* Mn₂CoZn (Imm2, orthorhombic), Co–Mn exchange defect, charge: 0: ML-DFT (r2SCAN) ΔE for site exchange of a nearby atom pair 0.02 eV
* PbSc4Hf2O12 (P-1), Sc and Hf on each other's sites, charge: 0: ML-r²SCAN+U ΔE for site exchange of a nearby atom pair 0.12 eV
* Ba2Ag2NiO2Te2 (I4/mmm), Ag and Ni on each other's sites, charge: 0: ML-DFT (r2SCAN) ΔE for site exchange of a nearby atom pair 0.80 eV
* Ba₃Ti₅In₄Fe₃ (P3̄m1, trigonal), Fe–Ti exchange defect, charge: 0: ML-DFT (r2SCAN) ΔE for site exchange of a nearby atom pair 0.79 eV
* Al₆In₅Cu₄ (P4̄2m, tetragonal), Al–In exchange defect, charge: 0: ML-DFT (r2SCAN) ΔE for site exchange of a nearby atom pair 0.01 eV
* Ba2LaNbO6 (C2/m), Ba and La on each other's sites, charge: 0: ML-DFT (r2SCAN) ΔE for site exchange of a nearby atom pair 1.62 eV
* La3NiFeS7 (P63), Fe and La on each other's sites, charge: 0: ML-DFT (r2SCAN) ΔE for site exchange of a nearby atom pair 3.05 eV
* BaCa₂Al (P4/mmm, tetragonal), Ca–Al exchange defect, charge: 0: ML-DFT (r2SCAN) ΔE for site exchange of a nearby atom pair 0.98 eV
* Y4ZrPt5 (P4/mmm), Zr and Y on each other's sites, charge: 0: ML-DFT (r2SCAN) ΔE for site exchange of a nearby atom pair 0.02 eV
* CuGaSe₂ (I4̄2d, tetragonal), Cu–Ga exchange defect, charge: 0: ML-DFT (r2SCAN) ΔE for site exchange of a nearby atom pair 0.99 eV
* SrCaS2 (P63/mmc), Ca and Sr on each other's sites, charge: 0: ML-r²SCAN+rVV10 ΔE for site exchange of a nearby atom pair 0.16 eV
* Li₃CaB₆C₆ (P3̄1m, trigonal), C–Li exchange defect, charge: 0: ML-DFT (r2SCAN) ΔE for site exchange of a nearby atom pair 4.87 eV
* LiInTe₂ (I4̄2d, tetragonal), Li–In exchange defect, charge: 0: ML-r²SCAN+rVV10 ΔE for site exchange of a nearby atom pair 0.97 eV
* Bi₃Ru₃O₁₁ (Pn3̄, cubic), Bi–Ru exchange defect, charge: 0: ML-DFT (r2SCAN) ΔE for site exchange of a nearby atom pair 3.16 eV
* WFe₄Al₃ (P4/mmm, tetragonal), Al–W exchange defect, charge: 0: ML-DFT (r2SCAN) ΔE for site exchange of a nearby atom pair 0.14 eV
* Fe₂O₃ (Pbcn, orthorhombic), O–Fe exchange defect, charge: 0: ML-DFT (r2SCAN) ΔE for site exchange of a nearby atom pair 7.48 eV
* TiNiSi-type LaPdSn, Pd–Sn exchange defect, charge: 0: ML-DFT (r2SCAN) ΔE for site exchange of a nearby atom pair 1.15 eV
* Ti₃Co₃N (Fd3̄m, cubic), Ti–Co exchange defect, charge: 0: ML-DFT (r2SCAN) ΔE for site exchange of a nearby atom pair 1.61 eV
* Zn4Sn6TeRu2O23 (Cm), Sn and Ru on each other's sites, charge: 0: ML-DFT (r2SCAN) ΔE for site exchange of a nearby atom pair -0.21 eV
* Bi₂SbAsO₆ (P2₁, monoclinic), Sb–Bi exchange defect, charge: 0: ML-DFT (r2SCAN) ΔE for site exchange of a nearby atom pair 0.24 eV
* MnTeSe (F4̄3m, cubic), Te–Se exchange defect, charge: 0: ML-r²SCAN+rVV10 ΔE for site exchange of a nearby atom pair 0.23 eV
* Sc₄As₃Se (Pm3̄m, cubic), Sc–As exchange defect, charge: 0: ML-DFT (r2SCAN) ΔE for site exchange of a nearby atom pair 7.06 eV
* Sr6Y3As3C2O19 (R-3), Y and As on each other's sites, charge: 0: ML-DFT (r2SCAN) ΔE for site exchange of a nearby atom pair 2.68 eV
* SmCo₂Ag (Pmma, orthorhombic), Co–Ag exchange defect, charge: 0: ML-DFT (r2SCAN) ΔE for site exchange of a nearby atom pair 0.59 eV
* Nb₂CAs (P6₃/mmc, hexagonal), As–Nb exchange defect, charge: 0: ML-DFT (r2SCAN) ΔE for site exchange of a nearby atom pair 7.97 eV
* ε-Fe₅Al₈, Al–Fe exchange defect, charge: 0: ML-DFT (r2SCAN) ΔE for site exchange of a nearby atom pair 0.36 eV
* LaPbO₃ (Pnma, orthorhombic), Pb–La exchange defect, charge: 0: ML-r²SCAN+U ΔE for site exchange of a nearby atom pair 0.47 eV
* Cu₇SnP₇O₂₁F₁₁ (P1, triclinic), O–Cu exchange defect, charge: 0: ML-DFT (r2SCAN) ΔE for site exchange of a nearby atom pair 4.10 eV
* BeSi4S9 (P42/mnm), Si and Be on each other's sites, charge: 0: ML-DFT (r2SCAN) ΔE for site exchange of a nearby atom pair 2.24 eV
* K₂GdScS₄ (P2/m, monoclinic), Sc–K exchange defect, charge: 0: ML-DFT (r2SCAN) ΔE for site exchange of a nearby atom pair 2.47 eV
* AlPd2Ga (Fm-3m), Ga and Pd on each other's sites, charge: 0: ML-DFT (r2SCAN) ΔE for site exchange of a nearby atom pair 1.36 eV
* Zr₂Al (I4/mmm, tetragonal), Zr–Al exchange defect, charge: 0: ML-DFT (r2SCAN) ΔE for site exchange of a nearby atom pair 1.49 eV